Machine-learning estimates, not calculations

We ran estimated r2SCAN+rVV10 on C2/m CuAl (11-2)/I-42d AgInS2 (101) (remark: this method failed a lab check: work of separation) and found that its work of separation is 1.4 J/m². When Pm-3m NiAl (110)/Pm-3m Pd3Sn (100) is calculated with estimated r2SCAN+rVV10, the work of separation is 3.7 J/m². We ran estimated r2SCAN+rVV10 on P6_3/mmc Tc (0001)/P4_2/mnm TiO2 (101) (remark: this method failed a lab check: work of separation) and found that its work of separation is 2.2 J/m². When P6_3/mmc LiO (0001)/Immm K2PtS2 (011) is calculated with estimated r2SCAN+rVV10, the work of separation is 0.7 J/m². When I4_1/a SrMoO4 (001)/P4_32_12 SiO2 (001) is calculated with estimated r2SCAN+rVV10, the work of separation is 2.1 J/m². When Cmcm NiB (111)/Pmna PdP2O6 (210) is calculated with estimated r2SCAN+rVV10 (remark: this method failed a lab check: work of separation), the work of separation is 1.4 J/m². We ran estimated r2SCAN+rVV10 on P2_1/c Co2Al9 (001)/Pnnm CaBr2 (010) (remark: this method failed a lab check: work of separation) and found that its work of separation is 0.4 J/m². When Sr (111) on CaWO4 (112) (scheelite structure) is calculated with estimated r2SCAN+rVV10 (remark: this method failed a lab check: a work of adhesion's change between two substrates), the work of separation is 0.9 J/m². When P2/c ScNbO4 (110)/P2_1/m ZrS3 (001) is calculated with estimated r2SCAN+rVV10, the work of separation is 0.4 J/m². When I4_1/amd Sn (101)/Pmmn RuB2 (100) is calculated with estimated r2SCAN+rVV10, the work of separation is 1.9 J/m². When P4/mmm PdHg(110) on P63/mmc MoS2(0001) is calculated with estimated r2SCAN+rVV10 (remark: this method failed a lab check: work of separation), the work of separation is 0.5 J/m². When I4/mmm Gd2BiO2 (001)/I4_1/amd TaBO4 (110) is calculated with estimated r2SCAN+rVV10 (remark: this method failed a lab check: work of separation), the work of separation is 2.4 J/m². We ran estimated r2SCAN+rVV10 on Pm-3m RuAl (110)/Pm-3m YPt3 (111) and found that its work of separation is 3.6 J/m². We ran estimated r2SCAN+rVV10 on I4/mmm WSi2 (101)/P-3m1 SiTe2 (0001) and found that its work of separation is 1.2 J/m². We ran estimated r2SCAN+rVV10 on Cr(110) on VN(001) (rock salt structure) (remark: this method has passed no lab check, and failed one on pairs that react) and found that its work of separation is 3.2 J/m². When Fddd Ag2SO4 (011)/P-4m2 Si3Ge (110) [diamond structure (100)] is calculated with estimated r2SCAN+rVV10, the work of separation is 1.8 J/m².